Estimated by a model fitted to DFT

At the ML-estimated r²SCAN+rVV10 level, the TiN(001)/OsO2(101) (rutile type) interface (remark: this method has passed no lab check, and failed one on pairs that react) shows a W_sep of 2.57 J/m^2. According to ML-estimated r²SCAN+rVV10, the tetragonal SrNb4O6(001)/hexagonal AlB2(10-12) interface has a W_sep of 1.98 J/m^2. According to ML-estimated r²SCAN+rVV10, Fm-3m YSe(100) on Fm-3m Al(111) has a W_sep of 1.22 J/m^2. At the ML-estimated r²SCAN+rVV10 level, the La(111)/NbB(111) (CrB type) interface (remark: this method has passed no lab check, and failed one on pairs that react) shows a W_sep of 2.97 J/m^2. According to ML-estimated r²SCAN+rVV10, the oP10-CrB4(101)/cubic Ca(100) interface has a W_sep of 2.66 J/m^2. At the ML-estimated r²SCAN+rVV10 level, the hexagonal Ti2AlC(0001)/hexagonal Sm(0001) interface shows a W_sep of 2.92 J/m^2. At the ML-estimated r²SCAN+rVV10 level, the tetragonal TiAl(001)/rhombohedral Y2C(0001) interface shows a W_sep of 2.79 J/m^2. According to ML-estimated r²SCAN+rVV10, the cubic SrS(100)/trirutile MgTa2O6(100) interface has a W_sep of 0.54 J/m^2. According to ML-estimated r²SCAN+rVV10, R-3m B6O(01-12) on I-42d CuBSe2(101) has a W_sep of 1.78 J/m^2. According to ML-estimated r²SCAN+rVV10, the Pt(001)/HfC(001) (rock salt type) interface (remark: this method has passed no lab check, and failed one on pairs that react) has a W_sep of 3.96 J/m^2. According to ML-estimated r²SCAN+rVV10, the monoclinic CuAl(001)/cubic NaCl(100) interface (remark: this method failed a lab check: work of separation) has a W_sep of 0.48 J/m^2. According to ML-estimated r²SCAN+rVV10, the Re(0001)/Mo-terminated SrMoO3(001) (cubic perovskite type) interface (remark: this method has passed no lab check, and failed one on pairs that react) has a W_sep of 2.83 J/m^2.